Output of a DFT surrogate (not simulated directly)

1. SrYCuPd [F-43m]: ML-DFT-r2SCAN plasma frequency 5.1 eV
2. palladium hydride on top of cadmium sulfide (0001): ML-DFT-r2SCAN interface energy 0.3 J/m²
3. tetragonal BaPdLa6 [P4/mmm, #123], (211) surface: ML-DFT-r2SCAN surface energy 0.6 J/m²
4. hexagonal AlSi2 [P6222, #180], (22-43) surface: ML-DFT-r2SCAN work function 4.4 eV
5. orthorhombic SrSi(BO3)2 [Ibam, #72]: ML-DFT-r2SCAN electronic permittivity 2.7
6. monolayer ZrNCl on Sb(01-12): ML-r2SCAN+rVV10 unrelaxed work of separation 0.3 J/m²
7. melt-quenched amorphous 72.6ZrO2–27.4La2O3 (mol%): ML-DFT-r2SCAN (remark: a learned potential made the glass) static dielectric constant 25
8. rhombohedral Mo3N2 [R-3m, #166], (0001) surface: ML-DFT-r2SCAN surface energy 2.4 J/m²
9. tetragonal Y3Zn2Co3Os [I4/mmm, #139]: ML-DFT-r2SCAN formation energy -0.2 eV per atom
10. orthorhombic CuPtGe2O7 [Cmmm, #65]: ML-r2SCAN+U+rVV10 bulk modulus 238 GPa
11. trigonal Y2InRh3 [P-3m1, #164]: ML-DFT-r2SCAN bulk modulus 133 GPa
12. P212121 BeO2H2(001) on I-42m Cu2WS4(001): ML-r2SCAN+rVV10 with HSE06 band edges valence offset (film less substrate) -2.3 eV